Task: estimate the ML-HSE06+SOC result for the interface of GaP1−xSbx (x = 0.75) with AlxGa1−xSb (x = 0.8125), strained to InP (001) (remark: this method failed a lab check).
Answer: valence band discontinuity ΔEv (positive if higher in the first layer) 0.1 eV

Q: What does ML-PBEsol give for Mo3V3Hf6Se8N4 in Pm-3m?
A: The modulus of rigidity is 86 GPa.

Q: What does ML-r2SCAN+rVV10 with HSE06 band edges give for P4/nmm HfSiS(001) on Pbca HfO2(010) (remark: this method failed a lab check)?
A: The Schottky barrier height for electrons is 1.9 eV.

Task: estimate the ML-r2SCAN result for crystalline W3HfC4 on amorphous Al2O3 with 2 O/nm² between them (remark: a learned potential made the glass).
Answer: unrelaxed interfacial separation energy per unit area 2.6 J/m^2

Task: estimate the ML-r2SCAN result for the In_Y + Y_In antisite pair in In4Y5 in Pnma (charge: 0).
Answer: swap energy ΔE_swap for two nearby atoms 1.8 eV

Task: estimate the ML-r2SCAN+rVV10 with HSE06 band edges result for the C2/m CuAl (001)/I-42d ZnSnAs2 (110) interface (remark: this method failed a lab check).
Answer: Schottky barrier height for electrons 0.2 eV

Q: What does ML-r2SCAN+rVV10 give for P-4m2 Ga2AsP (100) [zincblende (110)] on a Fm-3m Pt (111) substrate (remark: this method failed a lab check)?
A: The separation work is 2.8 J/m^2.

Q: What does ML-HSE06 on a learned potential's paths give for Vac_Mg migration in Ga2MgGeN4 in I-42m (ion charge: 2, path: the easiest)?
A: The diffusion barrier is 2.8 eV.